Estimates, from a fitted model

For each compound: ML-estimated θ_D [kelvins]; ML-estimated volume per atom [Å³]; ML-estimated formation enthalpy [eV/atom]; ML-estimated bulk modulus [GPa]; ML-estimated melting point [kelvins]
CoHg2 is 171 18.9 0.10 75 830
V0.85Ta0.15 is 327 14.4 -0.05 160 2000
Sm3Ca4Ge4 is 286 27 -0.79 55 1800
RuHg is 237 17.0 0.27 150 1300
K2AlAs2 is 206 29 -0.67 24 1100
CrSiAu2 is 178 15.6 -0.08 130 1100
SrCdBi2 is 153 31 -0.56 37 950
YCo2S2P2O4 is 366 15.3 -1.95 73 1400